Estimates from a network trained on simulations for possibly hypothetical materials (not simulated directly).

- Td-TaIrTe4(100) surface: an ML model of the study of adsorption in HSE06+D4 (starting from r²SCAN+rVV10's structures) ΔE_ads(CO) at the HSE06-D4 level -0.62 eV